# Properties predicted by machine learning for real and hypothetical materials (not simulated directly)

ML-vdW-DF3-opt2 predicts that VPS [Pnnm] has a net spin moment of 0.00 Bohr magnetons per atom.
ML-r2SCAN predicts that monoclinic Rh2CrTe4 [Cm] has a net spin moment of 0.00 Bohr magnetons per atom.